Estimates, from a fitted model

Table. ML-estimated average atomic volume [Å³].
PrAgZrSe₄ 26
Dy₇Eu₂I₃O₁₁ 18.2
NaFe₃O₃ 11.2
Cr₀.₂₁Mn₀.₇₉S 19.1
Fe₂I₃ 31
SeSn₂Ir₀.₈₅Pt₀.₁₅ 22
CuGe₅Mn₄O₁₅ 11.6
orthorhombic CsLiSi₂O₅ (No. 33) 14.9
Hg₄CuH₁₂S₂I₄ 19.7
monoclinic C₄O₄N₂SCl₂ (No. 15) 16.1
F₅Rb₂Rh 17.2
FeORu₂ 11.9
Mn₃As₄H₁₂N₂O₁₆ 10.7
K3TbV2S8 26
SnSiSe 24
H₄NiNF₃ 8.3
LiYbTe₂O₈ 12.2
Rb₄Ti₂PBr₉O₄ 29
CuPH4O5Cl (P21/c) 10.6
monoclinic BaNbF₇ (No. 11) 14.5
monoclinic OH₄Sr₂I₃ (No. 14) 23
TiTeH₆Pb₂S₂O 16.3
ZnGaAlS₀.₂Se₃.₈ 24
CsScSe2O8 17.0